Estimated by a model fitted to DFT

Bi(0001) on TiSi(001) (FeB structure) by surrogate r2SCAN+rVV10 (remark: this method has passed no lab check, and failed one on pairs that react) -> ideal work of separation 0.95 J/m^2
Ti-terminated Ti$_{2}$SnC(0001) covered by CoAl(110) by surrogate r2SCAN+rVV10 (remark: this method has passed no lab check, and failed one on pairs that react) -> ideal work of separation 4.66 J/m^2
film of TaRu(110) [P4/mmm] on Fe(110) [Im$\bar{3}$m] by surrogate r2SCAN+rVV10 -> ideal work of separation 4.84 J/m^2
film of VIr$_{3}$(110) [Pm$\bar{3}$m] on CoPt(100) [P4/mmm] by surrogate r2SCAN+rVV10 -> ideal work of separation 6.52 J/m^2
film of YGa$_{2}$(0001) [P6/mmm] on SrGd$_{2}$O$_{4}$(001) [Pnma] by surrogate r2SCAN+rVV10 (remark: this method failed a lab check: work of separation) -> ideal work of separation 1.86 J/m^2
film of Ru(10$\bar{1}$0) [P6$_{3}$/mmc] on Cu$_{3}$Sn(001) [Pmmn] by surrogate r2SCAN+rVV10 -> ideal work of separation 4.17 J/m^2
Pmc21 AlGaN2(010) [wurtzite (10-10)] on R-3m B6As(01-12) by surrogate r2SCAN+rVV10 -> ideal work of separation 2.98 J/m^2
film of SrCuAs(10$\bar{1}$0) [P6$_{3}$/mmc] on SrSe(100) [Fm$\bar{3}$m] by surrogate r2SCAN+rVV10 -> ideal work of separation 0.73 J/m^2
Ibam V6Si5(010) on Cmc21 MoP2(010) by surrogate r2SCAN+rVV10 -> ideal work of separation 2.63 J/m^2
film of TbHg(111) [Pm$\bar{3}$m] on ScSe(100) [Fm$\bar{3}$m] by surrogate r2SCAN+rVV10 -> ideal work of separation 1.31 J/m^2
film of LaCd(110) [Pm$\bar{3}$m] on KLaO$_{2}$(10$\bar{1}$4) [R$\bar{3}$m] by surrogate r2SCAN+rVV10 (remark: this method failed a lab check: work of separation) -> ideal work of separation 0.84 J/m^2
film of NiSi$_{2}$(111) [Fm$\bar{3}$m] on C(0001) [P6$_{3}$/mmc] by surrogate r2SCAN+rVV10 -> ideal work of separation 0.29 J/m^2
film of Ta$_{3}$B$_{2}$(111) [P4/mbm] on Nb$_{3}$Si$_{2}$(100) [P4/mbm] by surrogate r2SCAN+rVV10 -> ideal work of separation 4.72 J/m^2
I4/mcm SrS2(100) on Fd-3m Ge(100) by surrogate r2SCAN+rVV10 -> ideal work of separation 0.98 J/m^2
film of HoTe(100) [Fm$\bar{3}$m] on ZnSe(110) [F$\bar{4}$3m] by surrogate r2SCAN+rVV10 (remark: this method failed a lab check: work of separation) -> ideal work of separation 0.59 J/m^2
film of GdScO$_{3}$(110) [Pnma] on YTaO$_{4}$(001) [P2/c] by surrogate r2SCAN+rVV10 -> ideal work of separation 2.17 J/m^2
film of Tl(10$\bar{1}$0) [P6$_{3}$/mmc] on MoO$_{3}$(100) [Pnma] by surrogate r2SCAN+rVV10 (remark: this method failed a lab check: work of separation) -> ideal work of separation 0.73 J/m^2
P-6m2 GaSe(0001) on C2/c Bi2Ti4O11(20-1) by surrogate r2SCAN+rVV10 -> ideal work of separation 0.21 J/m^2
film of PtSn$_{2}$(111) [Fm$\bar{3}$m] on NiGe(101) [Pnma] by surrogate r2SCAN+rVV10 -> ideal work of separation 1.7 J/m^2
film of Zr$_{5}$Te$_{6}$(11$\bar{2}$0) [P$\bar{3}$m1] on Sr$_{3}$GeO(100) [Pnma] by surrogate r2SCAN+rVV10 (remark: this method failed a lab check: work of separation) -> ideal work of separation 1.07 J/m^2
film of HfIr$_{3}$(111) [Pm$\bar{3}$m] on ThIr$_{5}$(0001) [P6/mmm] by surrogate r2SCAN+rVV10 -> ideal work of separation 5.68 J/m^2
Fm-3m Rb2PtCl6(100) on P63/mmc CaIn2P2(0001) by surrogate r2SCAN+rVV10 -> ideal work of separation 0.34 J/m^2
film of Au(111) [Fm$\bar{3}$m] on KAlF$_{4}$(102) [P4/mbm] by surrogate r2SCAN+rVV10 (remark: this method failed a lab check: work of separation) -> ideal work of separation 0.27 J/m^2
film of TiC(100) [Fm$\bar{3}$m] on V$_{2}$AlC(0001) [P6$_{3}$/mmc] by surrogate r2SCAN+rVV10 -> ideal work of separation 4.26 J/m^2
P-4m2 AlGaAs2(001) [zincblende (100)] on I-42m Cu2ZnGeSe4(001) by surrogate r2SCAN+rVV10 -> ideal work of separation 1.03 J/m^2
P42/mnm CoGa3(100) on Im-3m Li(110) by surrogate r2SCAN+rVV10 -> ideal work of separation 1.96 J/m^2
I4/mcm CsN3(100) on P63mc ZnS(0001)A [4H polytype] by surrogate r2SCAN+rVV10 -> ideal work of separation 0.31 J/m^2
film of W$_{2}$C(101) [Pbcn] on CaO$_{2}$H$_{2}$(0001) [P$\bar{3}$m1] by surrogate r2SCAN+rVV10 (remark: this method failed a lab check: work of separation) -> ideal work of separation 0.9 J/m^2
film of LaCd(100) [Pm$\bar{3}$m] on Ge(100) [Fd$\bar{3}$m] by surrogate r2SCAN+rVV10 (remark: this method failed a lab check: work of separation) -> ideal work of separation 3.63 J/m^2
film of TaGe$_{2}$(0001) [P6$_{2}$22] on NiS(10$\bar{1}$1) [R3m] by surrogate r2SCAN+rVV10 -> ideal work of separation 2.28 J/m^2
film of NiAl(110) [Pm$\bar{3}$m] on HfO$_{2}$(110) [Fm$\bar{3}$m] by surrogate r2SCAN+rVV10 (remark: this method failed a lab check: work of separation) -> ideal work of separation 1.46 J/m^2
film of ScRh$_{3}$(110) [Pm$\bar{3}$m] on KErTe$_{2}$(10$\bar{1}$4) [R$\bar{3}$m] by surrogate r2SCAN+rVV10 (remark: this method failed a lab check: work of separation) -> ideal work of separation 1.77 J/m^2